Machine-learning estimates for possibly hypothetical materials (not first-principles results)

We ran ML-r2SCAN+rVV10 on rhombohedral germanium(IV) sulfide (R3m) and found that its energy separation between the two highest valence bands is 0.051 eV.
We ran ML-DFT-r2SCAN on BeZnSi2N4 (Cmm2) and found that its energy separation between the two highest valence bands is 0.020 eV.
We ran ML-r2SCAN+rVV10 on monoclinic Fr1 Ga6 K1 S17 Si1 (C2/m) and found that its energy separation between the two highest valence bands is 0.015 eV.
We ran ML-r2SCAN+rVV10 on Cs3AlS3 (Cmce) and found that its energy separation between the two highest valence bands is 0.001 eV.
When monoclinic tungsten oxide tetrafluoride (C2) is calculated with ML-r2SCAN+U+rVV10, the energy separation between the two highest valence bands is 0.036 eV.
We ran ML-DFT-r2SCAN on monoclinic Ba1 Ca3 Ge4 O12 (Pm) and found that its energy separation between the two highest valence bands is 0.013 eV.
We ran ML-DFT-r2SCAN on cubic magnesium gallium protactinium oxide (Mg2GaPaO6) (Fm-3m) and found that its energy separation between the two highest valence bands is 0.034 eV.
When rhombohedral Br6 Cs2 O18 Sn1 (R-3) is calculated with ML-DFT-r2SCAN, the energy separation between the two highest valence bands is 0.001 eV.
When Rb2SrI4 (Pnma) is calculated with ML-r2SCAN+rVV10, the energy separation between the two highest valence bands is 0.000 eV.
We ran ML-r2SCAN+rVV10 on orthorhombic cesium sodium calcium chloride (Cs2NaCaCl5) (Cmcm) and found that its energy separation between the two highest valence bands is 0.001 eV.
We ran ML-r2SCAN+rVV10 on Ba3PtS2 (Immm) and found that its energy separation between the two highest valence bands is 0.119 eV.
We ran ML-DFT-r2SCAN on rhombohedral thallium ytterbium sulfide (TlYbS2) (R-3m) and found that its energy separation between the two highest valence bands is 0.517 eV.